Rough figures, taken from calculations and perturbed at random.

What does approximate HSE06 + SOC give for the segregation energy from the bulk of the P-for-Ge substitution at plane 3, site 3 (3 Ge + 1 Si coordination) in a-Ti0.33(Si,Ge)0.67-on-Si0.5Ge0.5 contact sample 3? about -0.13 eV.
The approximate HSE06 + SOC result for the electron barrier from the first layer into the second of the junction between MgS and ZnTe0.3125S0.6875, pseudomorphic on ZnS0.6875Te0.3125(001) is -0.06 eV.
At the approximate HSE level, the binding energy (positive if they attract) (between neutral defects) for As at the Si position next to Zr at the Si position (AsSi–ZrSi) in low quartz (silica) is 0.5 eV.
For As on Si's site next to interstitial H in zinc-blende SiGe (F-43m, an ordered alloy) (remark: As_Si–H_i(0) can rearrange into a lower defect; As_Si–H_i can rearrange into a lower defect), the binding energy (positive if they attract) (between neutral defects) at the approximate HSE level of theory is 1.2 eV.
According to approximate r²SCAN with HSE06 band edges, the hole barrier for C49-TiSi2 on Si(111), with segregated Be (remark: this method failed its lab check) equals 0.52 eV.
Entry for cubic ZnAl2O4(111) contacted by H-phase Ti2AlN(0001) (remark: this method failed a lab check: a barrier's change between two metals on one substrate): approximate r²SCAN+rVV10 with HSE06 band edges electron barrier = 1.61 eV.
Using approximate r²SCAN+rVV10, we find that the work of separation for R-3m Sb(0001) on Fm-3m NiSi2(111) is 0.9 J/m².
Question: For Mo in contact with ZrO2 (remark: a learned potential made the glass), what is the unrelaxed work of separation in approximate r²SCAN? Answer: about 3.0 J/m².
For Ti migration by the vacancy mechanism in HfO2 (Pca21, polar orthorhombic, on Hf's site, paired with a vacancy of Hf, charge -4), the approximate r²SCAN upper bound on the migration barrier (within the (0 1 0) plane) is about 2.93 eV.
Within the approximate HSE approximation, the binding energy (positive if they attract) (between neutral defects) for a substitutional C impurity next to a substitutional Sb impurity (CSi–SbSi) in c-silicon takes the value 0.12 eV.
System: Pt with Tl in solid solution (750 K); functional: approximate r²SCAN; segregation energy at the deepest site: -0.59 eV.
Approximate HSE | Mg at the Hf position next to Y at the Hf position (MgHf–YHf) in baddeleyite-type hafnium oxide | binding energy (positive if they attract) (between neutral defects) | 0.82 eV
